Surrogate-model predictions

compound & method & remark & result \\
\hline
tetragonal Pt$_3$Ge(211) on top of orthorhombic RbO(011) & ML-r²SCAN+rVV10 & this method failed a lab check: work of separation & ideal work of separation (W$_{sep}$) 0.7 J/m2 \\
delafossite PtCoO$_2$(01-12) on top of tetragonal W$_2$B(101) & ML-r²SCAN+rVV10 & - & ideal work of separation (W$_{sep}$) 3.41 J/m2 \\
A15 Nb$_3$Te(111) on top of rhombohedral Bi$_2$Te$_3$(0001) & ML-r²SCAN+rVV10 & this method failed a lab check: work of separation & ideal work of separation (W$_{sep}$) 2.11 J/m2 \\
tetragonal Ta$_2$Si(112) on top of rhombohedral B(10-11) & ML-r²SCAN+rVV10 & this method failed a lab check: work of separation & ideal work of separation (W$_{sep}$) 4.75 J/m2 \\
Fm-3m InTe(100) on P-6m2 MoP(10-11) & ML-r²SCAN+rVV10 & - & ideal work of separation (W$_{sep}$) 1.65 J/m2 \\
Fm-3m Ag(100) on P3121 GeO2(01-11) & ML-r²SCAN+rVV10 & this method failed a lab check: work of separation & ideal work of separation (W$_{sep}$) 1.76 J/m2 \\
C15 ZrW$_2$(111) on top of bcc Mo(110) & ML-r²SCAN+rVV10 & - & ideal work of separation (W$_{sep}$) 6.05 J/m2 \\
Pnnm RuP2(101) on F-43m AlAs(110) & ML-r²SCAN+rVV10 & - & ideal work of separation (W$_{sep}$) 1.62 J/m2 \\
β′-TaRu(101) on top of fcc Pd(100) & ML-r²SCAN+rVV10 & - & ideal work of separation (W$_{sep}$) 4.95 J/m2 \\
La(001) on AlN(10−10) (wurtzite structure) & ML-r²SCAN+rVV10 & this method failed its lab check & separation work 2.15 J/m2 \\
hexagonal WC(11-20) on top of fcc Ag(100) & ML-r²SCAN+rVV10 & - & ideal work of separation (W$_{sep}$) 2.72 J/m2 \\
α-V$_2$C(010) on top of fluorite-type PtIn$_2$(111) & ML-r²SCAN+rVV10 & - & ideal work of separation (W$_{sep}$) 2.46 J/m2 \\
rhombohedral RbHoSe$_2$(10-14) on top of rhombohedral KHoS$_2$(10-11) & ML-r²SCAN+rVV10 & - & ideal work of separation (W$_{sep}$) 0.41 J/m2 \\
hexagonal Hf(0001) on top of hexagonal Na$_3$P(0001) & ML-r²SCAN+rVV10 & this method failed a lab check: work of separation & ideal work of separation (W$_{sep}$) 0.89 J/m2 \\
anti-ThCr2Si2-type Gd$_2$BiO$_2$(103) on top of hexagonal Cd(0001) & ML-r²SCAN+rVV10 & - & ideal work of separation (W$_{sep}$) 0.63 J/m2 \\
Cmc21 ZrGeTe4(010) on Pnma La2TiO5(001) & ML-r²SCAN+rVV10 & - & ideal work of separation (W$_{sep}$) 0.66 J/m2 \\
P63/mmc Ti3Al(0001) on Fm-3m YSe(100) & ML-r²SCAN+rVV10 & - & ideal work of separation (W$_{sep}$) 1.9 J/m2 \\
Pn-3m Ag2O(110) on Fm-3m AgCl(110) & ML-r²SCAN+rVV10 & - & ideal work of separation (W$_{sep}$) 1.07 J/m2 \\
D022 NbGa$_3$(112) on top of cubic BaF$_2$(111) & ML-r²SCAN+rVV10 & this method failed a lab check: work of separation & ideal work of separation (W$_{sep}$) 0.67 J/m2 \\
paratellurite-structured TeO$_2$(101)–Ru(0001) interface & ML-r²SCAN+rVV10 & this method failed a lab check: a work of adhesion's change between two substrates & separation work 1.39 J/m2 \\
L10 MnPt(001) on top of tetragonal CdZnTe$_2$(001) [zincblende (100)] & ML-r²SCAN+rVV10 & this method failed a lab check: work of separation & ideal work of separation (W$_{sep}$) 1.73 J/m2 \\
SiO₂ (100) [P4₁2₁2] covered by cubic Rb₂PtCl₆ (110) & ML-r²SCAN+rVV10 & - & ideal work of separation (W$_{sep}$) 0.92 J/m2 \\
tetragonal Ba$_2$OTe(001) on top of ε-ZnO$_2$H$_2$(101) & ML-r²SCAN+rVV10 & - & ideal work of separation (W$_{sep}$) 0.48 J/m2 \\
I4/mcm Nb5Si3(101) on R-3m RbLuO2(0001) & ML-r²SCAN+rVV10 & this method failed a lab check: work of separation & ideal work of separation (W$_{sep}$) 0.46 J/m2 \\
hexagonal Ta$_2$AlC(0001) on top of tetragonal NdOBr(001) & ML-r²SCAN+rVV10 & this method failed a lab check: work of separation & ideal work of separation (W$_{sep}$) 0.59 J/m2 \\
tetragonal Nb$_3$Si(100) on top of bcc Li(110) & ML-r²SCAN+rVV10 & - & ideal work of separation (W$_{sep}$) 1.89 J/m2 \\
Pnma IrSi(011) on Pnma HfSi(001) & ML-r²SCAN+rVV10 & - & ideal work of separation (W$_{sep}$) 2.81 J/m2 \\
monoclinic MgWO$_4$(110) on top of cubic CsCl(110) & ML-r²SCAN+rVV10 & - & ideal work of separation (W$_{sep}$) 0.42 J/m2 \\
anti-rutile-structured Ti$_2$N(110)–Be(0001) interface & ML-r²SCAN+rVV10 & this method has passed no lab check, and failed one on pairs that react & separation work 3.06 J/m2 \\
trigonal Ti$_2$O(01-11) on top of cubic LuRh$_2$(110) & ML-r²SCAN+rVV10 & - & ideal work of separation (W$_{sep}$) 3.7 J/m2 \\
hexagonal TiB$_2$(10-12) on top of orthorhombic AlO$_2$H(100) & ML-r²SCAN+rVV10 & this method failed a lab check: work of separation & ideal work of separation (W$_{sep}$) 1.01 J/m2 \\
rock-salt PaAs(100) on top of cubic TiN(100) & ML-r²SCAN+rVV10 & - & ideal work of separation (W$_{sep}$) 1.5 J/m2 \\